F$\bar{4}$3m BP(110) covered by P4/mbm Nb$_3$Si$_2$(100) was studied in ML-r2SCAN+rVV10 (remark: this method failed a lab check), where its work of separation equals 2.89 J/m².
Sr$_7$Ti$_4$O$_{15}$ (P2$_1$/c, no. 14) was studied in ML-r2SCAN+U, where its hole mass equals 6.3 m_e.
Ba2Ta3O9 (P-3m1) was studied in ML-hybrid DFT (HSE06), where its predicted band gap equals 0.00 eV.
Y$_2$BiScS$_6$ (Ibca, no. 73) was studied in ML-DFT (r2SCAN), where its predicted band gap equals 2.22 eV.